Estimates, from a fitted model

For each compound: ML-estimated heat of formation [eV/atom]; ML-estimated atomic volume [Å³]; ML-estimated Young's modulus [GPa]
Hg2Tb: -0.53, 23.4, 90
Li₉SiN₃O₁₄: -1.72, 9.51, 65
CoP₂H₂F₁₄: -2.44, 12.28, 29
InCuS: -0.40, 19.44, 71
Mo2Te3: -0.31, 24.6, 45
MgGa₂F₈: -3.19, 11.95, 100
MgCa₂Ge₂O₇: -2.73, 13.57, 65
Dy₄O₃: -2.67, 16.79, 160